Estimates, from a fitted model

Each compound, then its ML-estimated electron work function [eV]
Nb4RhS8 is 5.08
KOs2Y2 is 2.18
ReGe2 is 4.81
CuNiO2 (R-3m) is 5.63
FeAu2 is 4.77
Gd2V2CdS9 is 5.02
Ce3Ga4Ge6 (P-3m1) is 3.83
NiCuTeF is 4.87